1. Nd3Ge2O8Cl (C2/c), at 300 K: ML-r2SCAN κ-weighted median phonon speed 2.48 km/s